Machine-learning estimates, not calculations

Task: estimate the surrogate r²SCAN+rVV10 result for SrAg<sub>5</sub>(10-10) with a Sb<sub>2</sub>Te(0001) overlayer.
Answer: work of interfacial separation 1.1 J m⁻²

Task: estimate the surrogate r²SCAN+rVV10 result for Im-3m Cr(110) deposited on Fm-3m Cs2PtCl6(110) (remark: this method failed a lab check: work of separation).
Answer: work of interfacial separation 1.91 J m⁻²

Task: estimate the surrogate r²SCAN+rVV10 result for Cmcm YGe(010) on I-42d CdSnAs2(110) (remark: this method failed a lab check: work of separation).
Answer: work of interfacial separation 1.56 J m⁻²

Q: What does surrogate r²SCAN+rVV10 give for cubic ZnS(110) with a Bi<sub>2</sub>GeO<sub>5</sub>(100) overlayer?
A: The work of interfacial separation is 0.76 J m⁻².

Task: estimate the surrogate r²SCAN+rVV10 result for SrBiO<sub>3</sub>(011) with a ScAl<sub>3</sub>C<sub>3</sub>(0001) overlayer.
Answer: work of interfacial separation 3.24 J m⁻²

Task: estimate the surrogate r²SCAN+rVV10 result for Ru(10-10) with a TiIr<sub>3</sub>(100) overlayer.
Answer: work of interfacial separation 5.93 J m⁻²

Task: estimate the surrogate r²SCAN+rVV10 result for P-3m1 Ag2F(10-10) on Pm-3m FeNi3(110).
Answer: work of interfacial separation 2.3 J m⁻²

Q: What does surrogate r²SCAN+rVV10 give for cubic CdS(110) with an Au(100) overlayer (remark: this method failed a lab check: work of separation)?
A: The work of interfacial separation is 1.04 J m⁻².

Task: estimate the surrogate r²SCAN+rVV10 result for ZrS(001) with a MoGe<sub>2</sub>(101) overlayer.
Answer: work of interfacial separation 1.35 J m⁻²

Q: What does surrogate r²SCAN+rVV10 give for Na<sub>2</sub>PtO<sub>2</sub>(001) with a BiAlO<sub>3</sub>(11-20) overlayer?
A: The work of interfacial separation is 1.19 J m⁻².

Q: What does surrogate r²SCAN+rVV10 give for F-43m BAs(110) on C2/c Nb2O5(001)?
A: The work of interfacial separation is 0.96 J m⁻².

Q: What does surrogate r²SCAN+rVV10 give for CuScO<sub>2</sub>(11-20) with a Pd<sub>7</sub>Se<sub>2</sub>(001) overlayer (remark: this method failed a lab check: work of separation)?
A: The work of interfacial separation is 1.29 J m⁻².

Q: What does surrogate r²SCAN+rVV10 give for In(101) with a LuS(100) overlayer?
A: The work of interfacial separation is 1.12 J m⁻².

Task: estimate the surrogate r²SCAN+rVV10 result for P63/mcm Ti5Si3(10-11) on Pnma ZrGe(010).
Answer: work of interfacial separation 3.17 J m⁻²

Q: What does surrogate r²SCAN+rVV10 give for monoclinic Ga<sub>2</sub>O<sub>3</sub>(100) with a Cu<sub>2</sub>SnTe<sub>3</sub>(010) overlayer (remark: this method failed a lab check: work of separation)?
A: The work of interfacial separation is 0.31 J m⁻².

Task: estimate the surrogate r²SCAN+rVV10 result for La<sub>4</sub>Ti<sub>3</sub>O<sub>12</sub>(0001) with a KLaTe<sub>2</sub>(0001) overlayer.
Answer: work of interfacial separation 0.5 J m⁻²